* Te$_3$SeO$_8$(001) with an YbHg(110) overlayer: ML-r²SCAN+rVV10 (remark: this method failed a lab check) work of separation 2.14 J/m²
* NiSb(0001) with a tetragonal YSi$_2$(103) overlayer: ML-r²SCAN+rVV10 (remark: this method failed a lab check) work of separation 2.99 J/m²